Rough figures, taken from calculations and perturbed at random.

Based on approximate r2SCAN (Ansatz, on a learned potential's structure, coarse mesh), the segregation energy per defect for the C-doped Ru (213̄0) GB (interstitial site 1) is estimated at about -1.7 eV.
If approximate r2SCAN (VASP, on a learned potential's structure, cutoff ev: 450, mesh ang: 32) is used for a Σ27(115) CSL boundary in copper with S substituted for the loosely packed Cu atom, the resulting segregation energy per defect is -0.4 eV.
For the O-doped Ru (101̄5) GB (model 2, interstitial site 3), approximate r2SCAN gives the segregation energy per defect as about -2.50 eV.
What does approximate r2SCAN (VASP, on a learned potential's structure, cutoff ev: 450, mesh ang: 32, semicore: True) give for the segregation energy per defect of the ruthenium (101̄3) grain boundary in its second configuration with the tight site vacant? about -1.73 eV.
What does approximate r2SCAN give for the segregation energy per defect of the Σ3 twist (110) tungsten grain boundary with an impurity O atom occupying interstice 1? about -1.55 eV.
Next is the C-doped Ru (112̄1) GB (interstitial site 2), where approximate r2SCAN (Ansatz, on a learned potential's structure, mesh ang: 32) puts the segregation energy per defect at about -0.66 eV.
The entry for a Σ7(123) grain boundary in Mo with C in hole 1 records the approximate r2SCAN segregation energy per defect as about -1.3 eV.
If you need the segregation energy per defect for the O-doped Ru (112̄1) GB (interstitial site 2), approximate r2SCAN (VASP, on a learned potential's structure, cutoff ev: 450, mesh ang: 32, semicore: True) gives -1.08 eV.
The predicted segregation energy per defect for a Σ5(310) grain boundary in Cu with O in hole 1 and S for its roomy atom, using approximate r2SCAN (Ansatz, on a learned potential's structure, mesh ang: 32), is about -1.34 eV.
Using approximate r2SCAN (Ansatz, relaxing), we find that the segregation energy per defect for the Ru (101̄1) grain boundary with O segregated to interstitial sites 2 and 3 is about -1.9 eV.
For the segregation energy per defect of a (101̄1) grain boundary in ruthenium with sulfur replacing the host atom at the compressed site, approximate LDA (Quantum ESPRESSO, on a learned potential's structure, mesh ang: 32) yields about -1.56 eV.
For the H-segregated Σ5(310) GB of W (2-fold cell, interstitial position 1), approximate r2SCAN (Ansatz, relaxing) gives the segregation energy per defect as about -1.08 eV.
In the approximate LDA (VASP, on a learned potential's structure, mesh ang: 32) description of a (11-21) grain boundary in Ru with O in hole 1, the segregation energy per defect is about -1.2 eV.
As for a Σ11(113) grain boundary in Cu with a vacancy at the tight site in a 2-fold supercell, the segregation energy per defect with approximate r2SCAN (VASP, on a learned potential's structure, mesh ang: 40) comes out at -0.24 eV.
The approximate r2SCAN prediction for the segregation energy per defect of a (11-22) grain boundary in Ru with S in hole 1 is -0.96 eV.
Result for a Σ13(510) GB in W containing an interstitial P impurity in cavity 1, approximate r2SCAN level, segregation energy per defect: -3.11 eV.
If you need the segregation energy per defect for a Σ27(115) grain boundary in Cu, second form, with S in hole 3, approximate r2SCAN (Ansatz, relaxing) gives -0.53 eV.
